Estimates, from a fitted model

ML-estimated bulk modulus [GPa]:
CrPrSeO6, 138
Ba2Ta2NbO8, 171
Li1.3Rb0.7O, 38.9
Er0.7Ca0.3MnO3, 182
Sc5B6Ag4, 124
Ca2NiTeO6, 151
In2SrSm2S7, 69
Fe2Al9Sr, 82